Neural-network predictions for real and hypothetical materials (not simulated directly)

[ML-r2SCAN+rVV10] amorphous Hf0.65La0.35O0.78N0.69 (remark: a learned potential made the glass): Young's modulus = 117 GPa
[ML-DFT (r2SCAN)] W58Co42 glass (at.%) (remark: a learned potential made the glass; the modulus is about 15% above a fully relaxed glass's): Young's modulus = 204 GPa
[ML-DFT (r2SCAN)] amorphous Co72Al18B10 (remark: a learned potential made the glass; the modulus is about 15% above a fully relaxed glass's): Young's modulus = 158 GPa
[ML-r2SCAN+rVV10] amorphous Al73Sr14Zr13 oxide (remark: a learned potential made the glass): Young's modulus = 121 GPa
[ML-r2SCAN+rVV10] amorphous (ZnO)0.486(WO3)0.409(Ga2O3)0.105 (remark: a learned potential made the glass): Young's modulus = 55 GPa
[ML-r2SCAN+rVV10] amorphous Ga9Zn7Se84 (at.%) (remark: a learned potential made the glass): Young's modulus = 17.0 GPa
[ML-r2SCAN+rVV10] amorphous As20Sb9Ge7Se64 (remark: a learned potential made the glass): Young's modulus = 15.3 GPa
[ML-r2SCAN+rVV10] amorphous B-Si-Sr-O-N (cation ratio B:Si:Sr = 48:41:11, N/(N+O) = 0.32) (remark: a learned potential made the glass): Young's modulus = 72 GPa
[ML-r2SCAN+rVV10] amorphous Sb9Te84S7 (remark: a learned potential made the glass): Young's modulus = 19.5 GPa
[ML-r2SCAN+rVV10] amorphous Hf23Sb23S54 (at.%) (remark: a learned potential made the glass): Young's modulus = 40.9 GPa
[ML-r2SCAN+rVV10] amorphous Si52Te13Se14S21 (at.%) (remark: a learned potential made the glass): Young's modulus = 33.3 GPa
[ML-r2SCAN+rVV10] amorphous (In2O3)0.57(Ga2O3)0.184(TiO2)0.246 (remark: a learned potential made the glass): Young's modulus = 110 GPa
[ML-r2SCAN+rVV10] amorphous Sn24Sb25Se51 (at.%) (remark: a learned potential made the glass): Young's modulus = 24.0 GPa
[ML-r2SCAN+rVV10] amorphous (Nb2O5)0.427(HfO2)0.387(In2O3)0.145(Ga2O3)0.04 (remark: a learned potential made the glass): Young's modulus = 93 GPa
[ML-r2SCAN+rVV10] amorphous Sn72W20Ge8 oxide (remark: a learned potential made the glass): Young's modulus = 98 GPa
[ML-r2SCAN+rVV10] amorphous (SiO2)0.568(B2O3)0.235(MgO)0.198 (remark: a learned potential made the glass): Young's modulus = 54 GPa
[ML-r2SCAN+rVV10] amorphous (Al2O3)0.553(Bi2O3)0.202(WO3)0.246 (remark: a learned potential made the glass): Young's modulus = 90 GPa
[ML-r2SCAN+rVV10] amorphous Si62Hf38 oxide (remark: a learned potential made the glass): Young's modulus = 79 GPa
[ML-r2SCAN+rVV10] amorphous Ta52Ti23Bi19Nb6 oxide (remark: a learned potential made the glass): Young's modulus = 86 GPa
[ML-r2SCAN+rVV10] amorphous (La2O3)0.242(ZrO2)0.435(HfO2)0.323 (remark: a learned potential made the glass): Young's modulus = 111 GPa
[ML-r2SCAN+rVV10] amorphous W16Te84 (at.%) (remark: a learned potential made the glass): Young's modulus = 22.3 GPa
[ML-r2SCAN+rVV10] amorphous (Ga2O3)0.195(ZnO)0.376(In2O3)0.148(SnO2)0.282 (remark: a learned potential made the glass): Young's modulus = 111 GPa
[ML-r2SCAN+rVV10] amorphous Al0.75B0.14Te0.11O0.89N0.44 (remark: a learned potential made the glass): Young's modulus = 150 GPa
[ML-r2SCAN+rVV10] amorphous (ZnO)0.61(In2O3)0.22(HfO2)0.171 (remark: a learned potential made the glass): Young's modulus = 106 GPa
[ML-r2SCAN+rVV10] amorphous Si66B23Li11 oxide (remark: a learned potential made the glass): Young's modulus = 55 GPa
[ML-DFT (r2SCAN)] amorphous Fe64B22Cr14 (remark: a learned potential made the glass; the modulus is about 15% above a fully relaxed glass's): Young's modulus = 174 GPa
[ML-r2SCAN+rVV10] amorphous Si0.74Nb0.26O1.02N0.74 (remark: a learned potential made the glass): Young's modulus = 127 GPa
[ML-r2SCAN+rVV10] amorphous (SiO2)0.675(B2O3)0.185(P2O5)0.139 (remark: a learned potential made the glass): Young's modulus = 50.0 GPa
[ML-r2SCAN+rVV10] amorphous Hf0.96Te0.04O1.17N0.55 (remark: a learned potential made the glass): Young's modulus = 159 GPa
[ML-r2SCAN+rVV10] amorphous La0.86Zr0.14O0.85N0.48 (remark: a learned potential made the glass): Young's modulus = 74 GPa
[ML-r2SCAN+rVV10] amorphous As13Ge30Te38Se19 (remark: a learned potential made the glass): Young's modulus = 22.0 GPa
[ML-r2SCAN+rVV10] amorphous Si94Ni6 oxynitride with 20% N (remark: a learned potential made the glass): Young's modulus = 98 GPa